Rough figures, taken from calculations and perturbed at random.

With the approximate r²SCAN+rVV10 functional, the ideal work of separation for a LaSn₃ (110)/AlTaO₄ (010) junction (remark: this method failed a lab check: work of separation) works out to about 1.1 J/m^2.
Approximate r2SCAN meta-GGA puts the Eb(sol–vac) (attraction positive) for Vac_Nb-mediated Mo_Nb diffusion in bcc Nb at about 0.11 eV.
Note that the approximate r2SCAN meta-GGA lowest calculated energy vs. the NN pair (charge +1, separation 3.89 Å) for a complex of a P-for-Si substitution and a Ge-for-Si substitution in beta-Si₃N₄ is about 0.13 eV.
Approximate PBE0 puts the E_bind (Cl_O (q = -1) + F_O (q = -1) → (Cl_O-F_O) (q = -2), energy released on pairing) for Cl on O's site next to F on O's site in alpha-Al2O3 (R-3c) (remark: the host may rearrange around Cl_O(-1)) at 1.28 eV.
The approximate HSE06 hybrid DFT result for the interfacial segregation energy relative to bulk In₀.₂₅Ga₀.₇₅As of a substitutional Mg impurity (Ga or In site) at the In₀.₂₅Ga₀.₇₅As/GaAs(001) interface (1.56×10¹⁴ per cm²) is about 0.08 eV.
With exchange and correlation described by approximate r2SCAN meta-GGA, the unrelaxed work of separation for the crystalline AuPt–a-ZrO₂ interface, interfacial oxygen 2 nm⁻² (remark: a learned potential made the glass) is about 1.3 J/m^2.
The conduction band discontinuity ΔEc (positive if higher in GaP) that approximate HSE06+SOC assigns to the In₀.₁₂₅Al₀.₁₈₇₅Ga₀.₆₈₇₅P/GaP interface, coherently strained to (001)-oriented GaP is 0.21 eV.
For interstitial H at the In₀.₅Al₀.₅P/In₀.₅Ga₀.₅P(001) interface (1.55×10¹⁴ per cm²), the interstitial site energy in the bulk-like region of In₀.₅Ga₀.₅P, referenced to the main interfacial site expected from approximate r2SCAN meta-GGA is about -0.06 eV.
For a complex of a Zr-for-In substitution and a F-for-O substitution in bixbyite In₂O₃, the lowest calculated energy vs. the NN pair (charge +2, separation 4.3 Å) expected from approximate r2SCAN meta-GGA is about 0.1 eV.
